Output of a DFT surrogate (not first-principles results).

[ML-r2SCAN+rVV10 shifted to the HSE06 gap] SrGaAlTe4 (P4/nbm): ideal solar conversion efficiency of a 0.5 micron thick PV cell without phonon-assisted absorption = 11.6 %